Machine-learning estimates, not calculations

YIr2(110) [Fd-3m]/NaScO2(10-14) [R-3m] was studied in ML-r2SCAN+rVV10 (remark: this method failed a lab check: work of separation), where its interfacial work of separation equals 1.1 J/m².
Within ML-r2SCAN+rVV10, Pbcn CaNb2O6(010) on P2/c YTaO4(001) is found to have an interfacial work of separation of 2.3 J/m².
Within ML-r2SCAN+rVV10, Sr2Ta2O7(010) [Cmcm]/CuAlO2(01-12) [R-3m] is found to have an interfacial work of separation of 0.8 J/m².
Within ML-r2SCAN+rVV10, I4/m Ti5Se4(110) on Pm-3m NbRh3(100) is found to have an interfacial work of separation of 2.4 J/m².
Within ML-r2SCAN+rVV10, Ti3AlC(100) [Pm-3m]/VB2(10-12) [P6/mmm] is found to have an interfacial work of separation of 4.8 J/m².
Na(110) [Im-3m]/KBrO3(11-20) [R3m] was studied in ML-r2SCAN+rVV10 (remark: this method failed a lab check: work of separation), where its interfacial work of separation equals 0.9 J/m².
Co(0001)/rock salt-type KBr(001) was studied in ML-r2SCAN+rVV10 (remark: this method failed a lab check: a work of adhesion's change between two substrates), where its interfacial work of separation equals 0.4 J/m².
Ba4Sb2O(101) [I4/mmm]/ZnO(10-10) [P6_3mc] was studied in ML-r2SCAN+rVV10, where its interfacial work of separation equals 1.3 J/m².
R-3m RbTmO2(10-14) on I41/a SrMoO4(112) was studied in ML-r2SCAN+rVV10, where its interfacial work of separation equals 0.8 J/m².
ZrGe2(021) [Cmcm]/NbC(100) [Fm-3m] was studied in ML-r2SCAN+rVV10, where its interfacial work of separation equals 1.5 J/m².
CoAl(110) on BaSO4(100) (baryte structure) was studied in ML-r2SCAN+rVV10 (remark: this method failed a lab check: a work of adhesion's change between two substrates), where its interfacial work of separation equals 0.5 J/m².
La(001)/orthorhombic perovskite-type LaInO3(010) was studied in ML-r2SCAN+rVV10 (remark: this method failed a lab check: a work of adhesion's change between two substrates), where its interfacial work of separation equals 3.9 J/m².
Within ML-r2SCAN+rVV10, Ir4Si5(001) [P2_1/m]/LaH2(111) [Fm-3m] is found to have an interfacial work of separation of 2.5 J/m².
Within ML-r2SCAN+rVV10, CuZn(110)/CrB-type YSi(010) (remark: this method has passed no lab check, and failed one on pairs that react) is found to have an interfacial work of separation of 2.2 J/m².
Within ML-r2SCAN+rVV10, Ti2GaC(0001) [P6_3/mmc]/Sr2NI(10-14) [R-3m] (remark: this method failed a lab check: work of separation) is found to have an interfacial work of separation of 1 J/m².
TlBiS2(0001) [R-3m]/CaAgAs(10-10) [P-62m] was studied in ML-r2SCAN+rVV10, where its interfacial work of separation equals 1.1 J/m².